Q: What does ML-HSE06 + SOC give for Zn0.0625Cd0.9375S/InAs0.4375P0.5625 on InP(110) (remark: this method failed a lab check)?
A: The conduction band discontinuity ΔEc (positive if higher in the second layer) is 0.0 eV.

Task: estimate the ML-HSE06 + SOC result for In0.5Ga0.5Sb/In0.375Al0.625As0.4375Sb0.5625 on GaSb(001) (remark: this method failed a lab check).
Answer: conduction band discontinuity ΔEc (positive if higher in the second layer) 0.2 eV

Task: estimate the ML-HSE06 + SOC result for the In0.1875Al0.125Ga0.6875As0.1875P0.8125–Al0.0625Ga0.9375As0.75P0.25 heterointerface on GaAs(001) (remark: this method failed a lab check).
Answer: conduction band discontinuity ΔEc (positive if higher in the second layer) -0.1 eV

Task: estimate the ML-HSE06 + SOC result for the GaAs1−xPx (x = 0.3125)–Ge heterointerface on Si0.46875Ge0.53125(001) (remark: this method failed a lab check).
Answer: conduction band discontinuity ΔEc (positive if higher in the second layer) -0.1 eV

Q: What does ML-HSE06 + SOC give for the HgxZn1−xS (x = 0.5625)–In0.3125Ga0.6875As0.125P0.8125Sb0.0625 heterointerface on GaAs(110) (remark: this method failed a lab check)?
A: The conduction band discontinuity ΔEc (positive if higher in the second layer) is 0.9 eV.

Task: estimate the ML-HSE06 + SOC result for the InxAl1−xAs (x = 0.625)–AlAs1−xPx (x = 0.75) heterointerface on GaAs(001) (remark: this method failed a lab check).
Answer: conduction band discontinuity ΔEc (positive if higher in the second layer) -0.2 eV

Q: What does ML-HSE06 + SOC give for the GaAs1−xSbx (x = 0.25)–In0.125Ga0.875As0.3125P0.6875 heterointerface on GaAs(001) (remark: this method failed a lab check)?
A: The conduction band discontinuity ΔEc (positive if higher in the second layer) is 0.2 eV.

Q: What does ML-HSE06 + SOC give for the Ge–Si1−xGex (x = 0.15625) heterointerface on GaAs(110) (remark: this method failed a lab check)?
A: The conduction band discontinuity ΔEc (positive if higher in the second layer) is -0.4 eV.

Task: estimate the ML-HSE06 + SOC result for the ZnxMg1−xS (x = 0.25)–Al0.1875Ga0.8125As0.5625Sb0.4375 heterointerface on GaAs(001) (remark: this method failed a lab check).
Answer: conduction band discontinuity ΔEc (positive if higher in the second layer) -0.1 eV

Q: What does ML-HSE06 + SOC give for the ZnxCd1−xSe (x = 0.4375)–In0.5Ga0.5As0.5625Sb0.4375 heterointerface on In0.875Ga0.125As(110) (remark: this method failed a lab check)?
A: The conduction band discontinuity ΔEc (positive if higher in the second layer) is 0.1 eV.

Task: estimate the ML-HSE06 + SOC result for the InxGa1−xAs (x = 0.375)–Ge heterointerface on GaAs(001) (remark: this method failed a lab check).
Answer: conduction band discontinuity ΔEc (positive if higher in the second layer) 0.3 eV

Q: What does ML-HSE06 + SOC give for the HgTe1−xSex (x = 0.8125)–CdSe heterointerface on GaSb(001) (remark: this method failed a lab check)?
A: The conduction band discontinuity ΔEc (positive if higher in the second layer) is 0.8 eV.

Q: What does ML-HSE06 + SOC give for the GaAs1−xSbx (x = 0.75)–Hg0.125Zn0.875S0.375Te0.625 heterointerface on InP(001) (remark: this method failed a lab check)?
A: The conduction band discontinuity ΔEc (positive if higher in the second layer) is 0.0 eV.

Q: What does ML-HSE06 + SOC give for the AlSb–InxAl1−xAs (x = 0.125) heterointerface on InAs(001) (remark: this method failed a lab check)?
A: The conduction band discontinuity ΔEc (positive if higher in the second layer) is -0.5 eV.

Q: What does ML-HSE06 + SOC give for the Si1−xSnx (x = 0.75)–Si1−xSnx (x = 0.125) heterointerface on Ge0.9Sn0.1(001) (remark: this method failed a lab check)?
A: The conduction band discontinuity ΔEc (positive if higher in the second layer) is -0.6 eV.

Task: estimate the ML-HSE06 + SOC result for In0.0625Al0.5Ga0.4375N/In0.125Al0.875N on AlN(0001) (remark: this method failed a lab check).
Answer: conduction band discontinuity ΔEc (positive if higher in the second layer) 0.2 eV

Q: What does ML-HSE06 + SOC give for the InxGa1−xP (x = 0.5)–GaAs0.4375P0.4375Sb0.125 heterointerface on GaAs(001) (remark: this method failed a lab check)?
A: The conduction band discontinuity ΔEc (positive if higher in the second layer) is 0.1 eV.

Task: estimate the ML-HSE06 + SOC result for the MgSe–InAs1−xPx (x = 0.875) heterointerface on InP(110) (remark: this method failed a lab check).
Answer: conduction band discontinuity ΔEc (positive if higher in the second layer) -0.8 eV

Task: estimate the ML-HSE06 + SOC result for the AlAs–InxAl1−xP (x = 0.625) heterointerface on GaAs(110) (remark: this method failed a lab check).
Answer: conduction band discontinuity ΔEc (positive if higher in the second layer) 0.1 eV

Task: estimate the ML-HSE06 + SOC result for AlAs0.875Sb0.125/InAs0.375P0.625 on GaAs(110) (remark: this method failed a lab check).
Answer: conduction band discontinuity ΔEc (positive if higher in the second layer) -0.3 eV

Q: What does ML-HSE06 + SOC give for the In0.4375Al0.4375Ga0.125Sb–Al0.875Ga0.125As0.3125Sb0.6875 heterointerface on GaSb(001) (remark: this method failed a lab check)?
A: The conduction band discontinuity ΔEc (positive if higher in the second layer) is -0.1 eV.

Task: estimate the ML-HSE06 + SOC result for the AlAs0.125P0.8125Sb0.0625–In0.5Ga0.5As0.875Sb0.125 heterointerface on In0.625Ga0.375P(001) (remark: this method failed a lab check).
Answer: conduction band discontinuity ΔEc (positive if higher in the second layer) -0.1 eV

Task: estimate the ML-HSE06 + SOC result for the InxGa1−xAs (x = 0.8125)–In0.375Al0.625As0.125Sb0.875 heterointerface on In0.75Al0.25As(001) (remark: this method failed a lab check).
Answer: conduction band discontinuity ΔEc (positive if higher in the second layer) 1.2 eV

Q: What does ML-HSE06 + SOC give for Si0.28125Ge0.65625Sn0.0625/AlAs0.4375P0.5625 on Si0.25Ge0.75(001) (remark: this method failed a lab check)?
A: The conduction band discontinuity ΔEc (positive if higher in the second layer) is -0.3 eV.